Neural-network predictions for known or invented materials (not simulated directly):

When Nd incorporated on the Sr sublattice (Nd_Sr) in tetragonal SrCaO2 (space group I41/amd, No. 141) is calculated with ML-r2SCAN with HSE06 band edges (remark: further charges may be stable; 4f levels left out), the trap level Et − Ev (+1/0) is 4.99 eV.
When trigonal Pb4I3Br5 (space group P3m1, No. 156) (temperature: 300) is calculated with ML-r2SCAN+D4, the lattice contribution to the thermal conductivity at 300 K (directional average, single isotope per element, r2SCAN + BTE) is 0.49 W/m-K.
We ran ML-r²SCAN on Te0.83Pb0.17Ox glass (remark: a learned potential made the glass) and found that its static dielectric constant is 23.8.
When Ge/Ga0.75Al0.25As (substrate: Si(001)) is calculated with ML-HSE06 + SOC (remark: this method failed a lab check), the valence band lineup (Ge measured from Al0.25Ga0.75As) is 0.76 eV.